the In₀.₃₁₂₅Al₀.₆₈₇₅As₀.₁₈₇₅Sb₀.₈₁₂₅/AlGaSb (56.25% Al) interface grown on InSb(001) was studied in ML-HSE06+SOC (remark: this method failed a lab check), where its VBO (In₀.₃₁₂₅Al₀.₆₈₇₅As₀.₁₈₇₅Sb₀.₈₁₂₅ − Al₀.₅₆₂₅Ga₀.₄₃₇₅Sb) equals -0.13 eV. the InGaAs (93.75% In)/AlAsSb (81.25% Sb) interface grown on InP(001) was studied in ML-HSE06+SOC (remark: this method failed a lab check), where its VBO (In₀.₉₃₇₅Ga₀.₀₆₂₅As − AlAs₀.₁₈₇₅Sb₀.₈₁₂₅) equals -0.19 eV.